Approximate values: calculated results with some random noise added.

The entry for the P-on-As substitutional defect at the interface of Al$_{0.5}$Ga$_{0.5}$As on (001)-oriented GaAs (1.56 x 10^14 cm^-2) records the approximate r²SCAN change in band lineup (Al$_{0.5}$Ga$_{0.5}$As minus GaAs) as 0.0 eV.
Based on approximate r²SCAN, the change in band lineup (Al$_{0.25}$Ga$_{0.75}$As minus GaAs) for interfacial Fe occupying Al or Ga lattice sites in the Al$_{0.25}$Ga$_{0.75}$As/GaAs(001) heterostructure (1.56 x 10^14 cm^-2) is estimated at 0.01 eV.
In approximate r²SCAN, the change in band lineup (Al$_{0.25}$Ga$_{0.75}$As minus GaAs) associated with interfacial Sc occupying Al or Ga lattice sites in the Al$_{0.25}$Ga$_{0.75}$As/GaAs(001) heterostructure (0.78 x 10^14 cm^-2) is 0.0 eV.
When Mn in place of Ga or In at the interface of In0.25Ga0.75N on GaN(0001) (2.85×10¹⁴ per cm²) (remark: a nearly equal site gives another shift) is treated with approximate r²SCAN, the change in band lineup (In$_{0.25}$Ga$_{0.75}$N minus GaN) is about 0.1 eV.
According to approximate r²SCAN, the change in ΔE$_v$ and ΔE$_c$ (Si$_{0.75}$Ge$_{0.25}$ − Si) for substitutional C on Ge or Si sites at the Si$_{0.75}$Ge$_{0.25}$/Si(110) interface (0.6 x 10^14 cm^-2) (remark: the alloy is an ordered stand-in) equals about 0.00 eV.
For Sn in place of Ge or Si at the interface of Si0.75Ge0.25 on Si(110) (0.6×10¹⁴ per cm²) (remark: the alloy is an ordered stand-in), we find the approximate r²SCAN change in ΔE$_v$ and ΔE$_c$ (Si$_{0.75}$Ge$_{0.25}$ − Si) to be about 0.01 eV.
For interfacial Sc occupying Ga or In lattice sites in the In$_{0.25}$Ga$_{0.75}$N/GaN(0001) heterostructure (0.95 x 10^14 cm^-2) (remark: a nearly equal site gives another shift), the change in band lineup (In$_{0.25}$Ga$_{0.75}$N minus GaN) at the approximate r²SCAN level of theory is 0.03 eV.
Approximate r²SCAN | interfacial Mn occupying Al or Ga lattice sites in the AlN/GaN(0001) heterostructure (2.85 x 10^14 cm^-2) (remark: a nearly equal site gives another shift) | change in band lineup (AlN minus GaN) | about -0.2 eV
With exchange and correlation described by approximate HSE, the shift in band alignment of silicon with respect to Si$_{0.75}$Ge$_{0.25}$ for lead occupying germanium or silicon sites at the interface of silicon grown on (001)-oriented Si$_{0.75}$Ge$_{0.25}$ (1.66 x 10^14 cm^-2) (remark: the alloy is an ordered stand-in) is about 0.0 eV.
The approximate HSE data give the change in band lineup (In$_{0.5}$Al$_{0.5}$As minus InP) for the chlorine interstitial at the interface between In$_{0.5}$Al$_{0.5}$As and the InP(001) substrate (1.43 x 10^14 cm^-2) (remark: a nearly equal site gives another shift) as about -0.06 eV.
The table lists the approximate r²SCAN change in band lineup (Al$_{0.5}$Ga$_{0.5}$As minus GaAs) for Sc in place of Al or Ga at the interface of Al0.5Ga0.5As on GaAs(001) (0.78×10¹⁴ per cm²) as about -0.01 eV.
The approximate HSE result for the change in band lineup (AlAs minus GaAs) of the P-on-As substitutional defect at the interface of AlAs on (001)-oriented GaAs (1.56 x 10^14 cm^-2) is about -0.02 eV.
Result for interfacial Bi occupying As or P lattice sites in the In$_{0.5}$Ga$_{0.5}$As/InP(001) heterostructure (1.43 x 10^14 cm^-2), approximate r²SCAN level, change in band lineup (In$_{0.5}$Ga$_{0.5}$As minus InP): 0.0 eV.
Checked the approximate HSE shift in band alignment of germanium with respect to Si$_{0.25}$Ge$_{0.75}$ for Pb in place of Ge or Si at the interface of Ge on Si0.25Ge0.75(001) (1.59×10¹⁴ per cm²) (remark: the alloy is an ordered stand-in) and got -0.01 eV.
With approximate r²SCAN, the change in ΔE$_v$ and ΔE$_c$ (Si$_{0.5}$Ge$_{0.5}$ − Ge) for interfacial O_i in Si$_{0.5}$Ge$_{0.5}$/Ge(001) (1.55 x 10^14 cm^-2) (remark: the alloy is an ordered stand-in) is 0.0 eV.
The predicted band alignment shift δ(E_Ge − E_Si) for O_i at the Ge/Si(001) heterointerface (0.84 x 10^14 cm^-2) (remark: a nearly equal site gives another shift), using approximate r²SCAN, is about 0.00 eV.
Turning to Pb substituting for Ge or Si at the interface between Si$_{0.5}$Ge$_{0.5}$ and the Ge(001) substrate (0.78 x 10^14 cm^-2) (remark: the alloy is an ordered stand-in), the approximate r²SCAN change in ΔE$_v$ and ΔE$_c$ (Si$_{0.5}$Ge$_{0.5}$ − Ge) amounts to 0.01 eV.
